Approximate values from a learned model.

ML-r2SCAN+D3 run on amorphous Sb47Si5Te39Se9 (remark: a learned potential made the glass) finished: formation energy = 0.00 eV per atom
ML-r2SCAN+D3 run on melt-quenched amorphous Ga42Al15Te22Se21 (at.%) (remark: a learned potential made the glass) finished: formation energy = -0.46 eV per atom
ML-r²SCAN run on melt-quenched amorphous (SiO2)0.817(SrO)0.115(La2O3)0.047(MgO)0.021 (remark: a learned potential made the glass) finished: formation energy = -3.04 eV per atom
ML-r²SCAN run on melt-quenched amorphous Y0.37Mg0.3Si0.28Ti0.05O0.905N0.407 (remark: a learned potential made the glass) finished: formation energy = -2.65 eV per atom